Calculated results with some random noise added

approximate HSE06 gives the Al_Zr–Ge_Zr pair in monoclinic zirconia [#14] a binding energy (> 0 is attractive) for (Al_Zr–Ge_Zr)⁻³ from Al_Zr⁻¹ + Ge_Zr⁻² of 0.27 eV. approximate HSE06 predicts that Si on Hf's site next to Ta on Hf's site in HfO2 [Pca21] has a binding energy (> 0 is attractive) for (Si_Hf–Ta_Hf)⁺² from Si_Hf⁺¹ + Ta_Hf⁺¹ of -0.15 eV. approximate HSE06 predicts that the Ti_Al–Zr_Al pair in alpha-alumina [#167] has a binding energy (> 0 is attractive) for (Ti_Al–Zr_Al)⁺² from Ti_Al⁺¹ + Zr_Al⁺¹ of -0.65 eV. approximate HSE06 gives the S_O–O_i pair in beta-gallium oxide [#12] a binding energy (> 0 is attractive) for n-type limit, EF = Ec of -0.26 eV. approximate HSE06 predicts that the Al_Zr–La_Hf pair in monoclinic HZO [#7] (alloy in an ordered configuration) (remark: the host may rearrange around Al_Zr–La_Hf(+1); the host may rearrange around La_Hf(+1)) has a binding energy (> 0 is attractive) for (Al_Zr–La_Hf)⁺¹ from Al_Zr⁰ + La_Hf⁺¹ of 1.06 eV. approximate HSE06 gives the Mg_In–V_In pair in cubic indium phosphide [#216] (remark: Mg_In–v_In(0) can rearrange into a lower defect; the host may rearrange around Mg_In–v_In(0); Mg_In–v_In can rearrange into a lower defect; v_In(0) can rearrange into a lower defect; the host may rearrange around v_In(0); v_In can rearrange into a lower defect) a binding energy (> 0 is attractive) for (Mg_In–V_In)⁰ from Mg_In⁻¹ + V_In⁰ + h⁺ of 1.85 eV. approximate HSE06 predicts that the Ge_In–Mg_In pair in cubic indium oxide has a binding energy (> 0 is attractive) for neutral defects of 2.55 eV. approximate HSE06 gives the H_i–H_i pair in α-quartz germanium dioxide (remark: the host may rearrange around H_i(-1)) a binding energy (> 0 is attractive) for (H_i–H_i)⁰ from H_i⁻¹ + H_i⁺¹ of 2.09 eV. approximate HSE06 predicts that the Ge_Si–F_i pair in diamond cubic silicon has a binding energy (> 0 is attractive) for (Ge_Si–F_i)⁺¹ from Ge_Si⁰ + F_i⁺¹ of 0.18 eV. approximate HSE06 predicts that Mg on Ti's site next to a vacancy of O in tetragonal SrTiO3 [I4/mcm] (remark: sensitive to the host's soft mode; the perfect host can distort, which the reference lacks; the host may rearrange around Mg_Ti(0)) has a binding energy (> 0 is attractive) for neutral defects of 5.84 eV. approximate HSE06 predicts that the As_Ge–Bi_Ge pair in diamond-cubic germanium [#227] has a binding energy (> 0 is attractive) for (As_Ge–Bi_Ge)⁺² from As_Ge⁺¹ + Bi_Ge⁺¹ of -0.63 eV. approximate HSE06 predicts that the Li_Al–Si_Al pair in w-aluminum nitride has a binding energy (> 0 is attractive) for (Li_Al–Si_Al)⁻¹ from Li_Al⁻² + Si_Al⁺¹ of 1.4 eV. approximate HSE06 gives the Ag_Cd–P_Te pair in zinc-blende cadmium telluride [#216] (remark: the host may rearrange around Ag_Cd–P_Te(0); the host may rearrange around P_Te(+1)) a binding energy (> 0 is attractive) for (Ag_Cd–P_Te)⁰ from Ag_Cd⁻¹ + P_Te⁺¹ of 0.13 eV. approximate HSE06 predicts that the V_O–H_i pair in wurtzite zinc oxide [#186] (remark: the atom fills the vacancy) has a binding energy (> 0 is attractive) for (V_O–H_i)⁺¹ from V_O⁰ + H_i⁺¹ of 1.13 eV. approximate HSE06 predicts that Nb on W's site next to interstitial H in 2H-WSe2 [P63/mmc] has a binding energy (> 0 is attractive) for EF = Ev + Eg/2 of 0.33 eV. approximate HSE06 gives the Al_Sc–Mg_Sc pair in cubic scandium oxide (remark: the host may rearrange around Al_Sc–Mg_Sc(+2); the host may rearrange around Mg_Sc(+1)) a binding energy (> 0 is attractive) for (Al_Sc–Mg_Sc)⁺² from Al_Sc⁺¹ + Mg_Sc⁺¹ of 0.44 eV.